{"formula": "triclinic C20H20N4", "sg": "P-1", "xc": "ML-r²SCAN+rVV10", "single-crystal elastic constant C44 [GPa]": 6.4}